Estimates, from a fitted model

ML-estimated thermal conductivity [W/(cm K)]:
NiSbCr is 0.151
Y2VSb2Mo7Pt2 is 0.068
Zr0.62Ti0.38CoSb is 0.122
Pb0.89Sn0.11S is 0.0102
ZnSe0.71Te0.29 is 0.063
SrSn2P2 is 0.0294
InP0.07Sb0.93 is 0.058
Zn2Ge is 0.214
NiZrAs (Pnma, no. 62) is 0.082
OZn2 is 0.083
LuMgIn is 0.069
ZrIrGa is 0.086
Ti2CuSn4S13 is 0.0116
CeFe4W12 is 0.117
Hf3Ba4O10 is 0.0330
Mg3Cd4SnSe9 is 0.0135
Ni17O18 is 0.307
PbI4 is 0.00454
EuDy2IO4 is 0.0298
EuMn4Pt8 is 0.147
CoP12Ru4 is 0.135
Nd2Ge2O7 (P41) is 0.0193
As7Mg12Tb2 is 0.0285
Ba5CoCl12 is 0.0102
Si0.46Ge0.54 is 0.83
O0.6Sn0.4 (Fd-3m, no. 227) is 0.0498
BiAsSe3 is 0.0062
Cs4RbCd6Ag5Te11 is 0.00307
K4SnSe4 is 0.0082
Au3Sn0.97Pb0.03Ge7 is 0.121
ZrCoGe is 0.071
Na2TiO3 (C2/c, no. 15) is 0.0302